ML estimates for real and hypothetical materials (not calculations)

W3P (Pm-3m, No. 221), W vacancy hopping, path: the easiest | ML-r2SCAN on a learned potential's paths | E_mig 2.24 eV
Nb6Al15CoNi3 (R-3m), Al migration by the interstitial mechanism, path: the easiest | ML-r2SCAN on a learned potential's paths | E_mig 1.04 eV
CaSc2O4 (Cmcm), O migration by the interstitial mechanism, path: the easiest | ML-HSE06 on a learned potential's paths | E_mig 0.50 eV
MgTa2Se6 (Pbcn, No. 60), Mg vacancy hopping, ion charge: 2, path: the easiest | ML-HSE06 on a learned potential's paths | E_mig 1.00 eV